Machine-learning estimates, not calculations

[estimated HSE06 hybrid DFT] alpha-quartz silicon dioxide, interstitial copper atom paired with an interstitial vanadium atom (remark: shallow levels aren't counted): transition level ε(0/-) measured from the VBM = 6.93 eV
[ML-HSE06] cubic Sc2O3, Ge on the Sc site next to a Fe atom at an interstitial site (remark: shallow levels aren't counted): E(+3/+2) − E_VBM = 2.35 eV
[ML-HSE06] zinc-blende GaP, F at a P site paired with an In atom occupying a Ga site (remark: shallow levels aren't counted): transition level for 0/-2 relative to the VBM = 1.93 eV
[ML-estimated HSE06] ferroelectric orthorhombic HfO2, Si on Hf's site next to W on Hf's site (remark: shallow levels aren't counted): +3/+2 thermodynamic level (from VBM) = 0.58 eV